Surrogate-model predictions for real and hypothetical materials (not simulated directly)

1. Pt3InSn5 (C2/m): ML-r2SCAN meta-GGA ħω_p 4.45 eV
2. BaGe2Rh2 (I4/mmm): ML-r2SCAN meta-GGA bulk elastic modulus 69 GPa
3. Ru3GaGe2 (Cmmm): ML-r2SCAN meta-GGA bulk elastic modulus 230 GPa
4. In0.5Al0.0625Ga0.4375As/MgSe on Zn0.25Cd0.75Se(001): ML-HSE06 with spin–orbit coupling (remark: this method failed a lab check) electron barrier from In0.5Al0.0625Ga0.4375As into MgSe 1.02 eV
5. a-SiO2 covered by Y3Al: ML-r2SCAN meta-GGA (remark: a learned potential made the glass) unrelaxed interfacial separation energy per unit area 3.29 J m⁻²
6. K2MoO4 (R3): ML-r²SCAN+U bulk elastic modulus 26.4 GPa
7. Cl4CrRb2 (I4/mmm): ML-r²SCAN+U+rVV10 ħω_p 1.52 eV
8. Cs5Te3 (I4/m): ML-HSE06 hybrid DFT estimated band-gap energy 1.29 eV
9. CaZn30NiO32 (P4/mmm): ML-r²SCAN+U effective mass of holes 2.20 m0
10. CaMg6Re2Ni5Pb4 (I-4): ML-r2SCAN meta-GGA bulk elastic modulus 83 GPa
11. CaGa2O4 (P2_1/m): ML-r2SCAN meta-GGA direction-averaged coefficient of linear thermal expansion (CLTE) at room temperature 8.9 ppm/°C
12. Ba2S3Y (C2/m): ML-r²SCAN+rVV10 ΔH_f -2.38 eV per atom
13. film of TiN(001) on MgWO4(010): ML-r²SCAN+rVV10 with HSE06 band edges Φ_Bn 0.25 eV
14. Re(10-10)/ML HfS2 contact: ML-r²SCAN+rVV10 with HSE06 band edges (remark: this method failed a lab check) Φ_Bn 0.55 eV
15. Ag3CsGa4 (Cmmm): ML-r2SCAN meta-GGA ΔH_f -0.03 eV per atom
16. monoclinic B4C(010) covered by trigonal Se(10-10): ML-r²SCAN+rVV10 with HSE06 band edges hole barrier from Se into B4C 1.26 eV
17. ordered Hg0.5Mg0.5Te (P-4m2), interstitial Mg (Mg_{i}) diffusion, ion charge: 2, path: the easiest: ML-r²SCAN+rVV10 on a learned potential's paths migration energy 0.61 eV
18. Be2SiTe4 (I-42m): ML-r²SCAN+rVV10 m_e* 0.43 m0
19. amorphous Co42B47Nb11: ML-r2SCAN meta-GGA (remark: a learned potential made the glass; the modulus is about 15% above a fully relaxed glass's) modulus of elasticity 238 GPa
20. Pt5Si3 (I4/mcm): ML-r2SCAN meta-GGA (remark: without LO-TO splitting) maximum zone-center phonon frequency (no LO-TO splitting) 426 cm-1
21. Co(0001) on CdF2(110) (fluorite structure): ML-r²SCAN+rVV10 with HSE06 band edges Φ_Bn 0.65 eV
22. rhombohedral CrCl3(0001) covered by rhombohedral CaSnF6(01-12): ML-r²SCAN+rVV10 with HSE06 band edges hole barrier from CaSnF6 into CrCl3 -3.07 eV
23. Ge2MoS7 (Pc): ML-r²SCAN+rVV10 m_e* 1.87 m0
24. O4Y2Zn (Imma): ML-r2SCAN meta-GGA estimated band-gap energy 3.12 eV